# ML estimates for real and hypothetical materials

Calculations on amorphous La57Y36Cu7 oxide with ML-r2SCAN with HSE06's shift (remark: a learned potential made the glass; this method failed a lab check) yield a predicted Tauc optical gap of 4.4 eV. Calculations on amorphous B49Sr40Y11 oxide with ML-r2SCAN with HSE06's shift (remark: a learned potential made the glass; this method failed a lab check) yield a predicted Tauc optical gap of 6.0 eV. Calculations on amorphous Al0.76La0.24O1.147N0.235 with ML-r2SCAN with HSE06's shift (remark: a learned potential made the glass; this method failed a lab check) yield a predicted Tauc optical gap of 4.8 eV. With ML-r2SCAN with HSE06's shift, we obtain for amorphous (Al2O3)0.235(TiO2)0.358(HfO2)0.272(SiO2)0.136 (remark: a learned potential made the glass; this method failed a lab check) a predicted Tauc optical gap of 4.4 eV. Calculations on amorphous Si82La13Ir5 oxide with ML-r2SCAN with HSE06's shift (remark: a learned potential made the glass; this method failed a lab check) yield a predicted Tauc optical gap of 5.9 eV. With ML-r2SCAN with HSE06's shift, we obtain for amorphous (Ga2O3)0.316(SiO2)0.434(GeO2)0.25 (remark: a learned potential made the glass; this method failed a lab check) a predicted Tauc optical gap of 4.3 eV. Calculations on amorphous Hf0.54Al0.46O1.541N0.152 with ML-r2SCAN with HSE06's shift (remark: a learned potential made the glass; this method failed a lab check) yield a predicted Tauc optical gap of 4.7 eV. With ML-r2SCAN with HSE06's shift, we obtain for amorphous (SiO2)0.571(Al2O3)0.242(TiO2)0.186 (remark: a learned potential made the glass; this method failed a lab check) a predicted Tauc optical gap of 4.5 eV. Calculations on amorphous Ge21Te47Se32 with ML-r2SCAN with HSE06's shift (remark: a learned potential made the glass; this method failed a lab check) yield a predicted Tauc optical gap of 0.9 eV. Calculations on amorphous Ti77Nb17Ta6 oxide with ML-r2SCAN with HSE06's shift (remark: a learned potential made the glass; this method failed a lab check) yield a predicted Tauc optical gap of 4.0 eV. Calculations on amorphous Al32Si50Sb18 with ML-r2SCAN with HSE06's shift (remark: a learned potential made the glass; this method failed a lab check) yield a predicted Tauc optical gap of 1.3 eV. With ML-r2SCAN with HSE06's shift, we obtain for amorphous Sn15Te37Se48 (remark: a learned potential made the glass; this method failed a lab check) a predicted Tauc optical gap of 0.8 eV.